A fitted model's guesses for real and hypothetical materials (not calculations)

Task: estimate the ML-DFT (r2SCAN) result for the (11-28) surface of Ti3Au7 intermetallic in P-6m2.
Answer: surface energy 1.34 J/m2

Task: estimate the ML-DFT (r2SCAN) result for the (100) surface of LaYB2Rh2 in Pnma.
Answer: surface energy 1.39 J/m2